Learned estimates of DFT results (not first-principles results).

| formula | symmetry | functional | result |
|---|---|---|---|
| C5F6BiCl4O | C2/m | ML-r²SCAN and r²SCAN+rVV10 | optical permittivity ε_opt 2.68 |
| Y₂Zn₃In₆Si₆Pb₆O₃₃ | C2, No. 5 | ML-HSE06 hybrid DFT | optical permittivity ε_opt 3.92 |
| Be₂SnSiP₄ | P-1, No. 2 | ML-HSE06 hybrid DFT | optical permittivity ε_opt 9.1 |
| Y₂(CO₃)₃ | I2₁3, No. 199 | ML-HSE06 hybrid DFT | optical permittivity ε_opt 2.55 |
| Cs16K2Ti4O17 | P-1 | ML-HSE06 hybrid DFT | optical permittivity ε_opt 2.93 |
| CsPOS₂ | Pnna, No. 52 | ML-HSE06 hybrid DFT | optical permittivity ε_opt 3.06 |
| CaSc₄Se₆S | I4₁/a, No. 88 | ML-HSE06 hybrid DFT | optical permittivity ε_opt 7.23 |
| HfZr2CO8 | P1 | ML-r2SCAN meta-GGA | ion-clamped dielectric constant (r²SCAN) 4.48 |